Task: estimate the ML-r2SCAN meta-GGA result for Hf2MoAl2 (P4/mbm).
Answer: G 89 GPa